Source of all values: a machine-learned model estimating the named method's output, not calculations or measurements. Some random noise has been added.

Within ML-predicted HSE06, the complex binding energy (neutral defects, positive if bound) for the Nb interstitial paired with N on the Ge site ($\mathrm{Nb_{i}}$–$\mathrm{N_{Ge}}$) in zinc-blende Si$_{0.5}$Ge$_{0.5}$ (ordered alloy structure) comes to 2.2 eV.
With exchange and correlation described by ML-predicted r2SCAN, the minimum segregation energy (interface minus semiconductor interior, at the most favourable site) for ruthenium at an interstitial site at the boundary between Si(001) and a film of Ni2B (remark: an idealized interface) is -2.18 eV.
Note that the ML-predicted r²SCAN+rVV10 relaxed separation energy per unit area for Os(0001) in contact with NiGe(111) across an interface containing 1.2e15 sulfur atoms per square centimetre (remark: this method has passed no lab check, and failed one on pairs that react) is 0.7 J/m^2.
Using ML-predicted r²SCAN+rVV10, we find that the relaxed interfacial work of separation for the Cu(111)/HfSiO4(101) interface with 9.2 atoms/nm² of fluorine (remark: this method failed a lab check: a work of adhesion's change between two substrates) is 1.2 J/m^2.
For the Sc5Si3/SiGe(001) interface with an interstitial carbon atom (remark: an idealized interface), the dopant segregation energy expected from ML-predicted r2SCAN is -3.0 eV.
With the ML-predicted r²SCAN+rVV10 functional, the separation energy per unit area (after relaxation, impurity kept on the side that minimizes the energy) for Sn(100) on ZrSiO4(101) with chromium at a coverage of 1/4 ML between them (remark: this method failed a lab check: a work of adhesion's change between two substrates) works out to 1.25 J/m^2.
In this work, the neutral-interstitial binding energy for the Ta_i defect attached to a complex of one vacancy and two Bi on adjoining lattice sites in diamond cubic Si (Fd-3m) at the ML-predicted HSE06 level is 2.1 eV.
The ML-predicted r2SCAN data give the interface segregation energy (lowest-energy interface site minus semiconductor bulk site) for an extra nickel atom between lattice sites at the interface between Ir2Si and Ge(111) (remark: an idealized interface) as -1.6 eV.
With ML-predicted HSE06, the association energy (positive means attraction) for neutral pair from neutral constituents for a pair made of Sr replacing Hf and Zn replacing Zr (SrHf–ZnZr) in ordered Hf0.5Zr0.5O2 (Pc, monoclinic, an ordered alloy) is 0.58 eV.
